Estimated by a model fitted to DFT

ML-r2SCAN+rVV10 run on ZrB12 (110) grown on InNbO4 (010) (remark: this method failed a lab check: work of separation) finished: interfacial work of separation = 2.3 J/m2
ML-r2SCAN+rVV10 run on Cr3C2 (100) grown on La2O2S (01-11) (remark: this method failed a lab check: work of separation) finished: interfacial work of separation = 1.83 J/m2
ML-r2SCAN+rVV10 run on SrS2 (001) grown on ZnSe2 (100) finished: interfacial work of separation = 0.65 J/m2
ML-r2SCAN+rVV10 run on V3Ge (100) grown on Pd3Sn (111) finished: interfacial work of separation = 3.29 J/m2
ML-r2SCAN+rVV10 run on AuZn (100) grown on ThSe (100) finished: interfacial work of separation = 1.73 J/m2
ML-r2SCAN+rVV10 run on Cu (111) grown on Cr (110) finished: interfacial work of separation = 3.78 J/m2
ML-r2SCAN+rVV10 run on CrSb (0001) grown on CuRhO2 (01-12) (remark: this method failed a lab check: work of separation) finished: interfacial work of separation = 2.5 J/m2
ML-r2SCAN+rVV10 run on Mg (10-10) grown on HfIr3 (100) finished: interfacial work of separation = 4.12 J/m2